Task: estimate the ML-HSE06+SOC result for GaP0.3125Sb0.6875/In0.5Al0.125Ga0.375As on In0.048Ga0.952As(001) (remark: this method failed a lab check).
Answer: hole barrier from the first layer into the second 0.64 eV

Task: estimate the ML-r2SCAN+rVV10 result for orthorhombic Y3GaO6 (110)/rhombohedral Ba2BiSbO6 (11-20) (remark: this method failed a lab check).
Answer: work of separation 1.38 J/m²

Task: estimate the ML-r2SCAN+rVV10 with HSE06 band edges result for a film of Ag (001) on rock salt-structured LiF (110).
Answer: electron barrier 5.96 eV

Task: estimate the ML-r²SCAN result for Ge-Y-Al-O-N glass (cation ratio Ge:Y:Al = 46:34:20, N/(N+O) = 0.2) (remark: a learned potential made the glass).
Answer: estimated gap with tail states 3.24 eV

Q: What does ML-r2SCAN+rVV10 give for monolayer GeS contacted by IrTe2?
A: The unrelaxed work of separation is 0.34 J/m².

Q: What does ML-r2SCAN with HSE06 band edges give for Cl on Te's site in Bi2Te2O5(TeO3)2 (P21/c) (in the growth that favours it most) (remark: further charges may be stable)?
A: The formation energy with Fermi level in mid gap is 1.76 eV.

Q: What does ML-r²SCAN give for a solid solution of tungsten in aluminum at a temperature of 700 K?
A: The free energy of segregation to grain boundaries is -0.35 eV.

Task: estimate the ML-r²SCAN result for NiGe3As3Rh (Imma, no. 74).
Answer: shear modulus 64 GPa

Q: What does ML-HSE06+SOC give for the AlSb0.5625As0.4375/Al0.75In0.25As heterojunction, coherently strained to (001)-oriented GaSb (remark: this method failed a lab check)?
A: The electron barrier from the first layer into the second is -0.20 eV.

Task: estimate the ML-r²SCAN result for an amorphous SiO2/HfO2 gate stack with 75% Ca–25% Dy oxide dipole layer (remark: a learned potential made the glass; this method failed a lab check; the HfO2 is largely crystalline).
Answer: threshold shift -0.770 V

Task: estimate the ML-r²SCAN result for W6Pd5Al (Immm, no. 71).
Answer: shear modulus 118 GPa

Task: estimate the ML-HSE06+SOC result for the InP/In0.9375Ga0.0625P0.9375Sb0.0625 heterojunction, coherently strained to (110)-oriented Hg0.3125Mg0.6875Se (remark: this method failed a lab check).
Answer: hole barrier from the first layer into the second -0.16 eV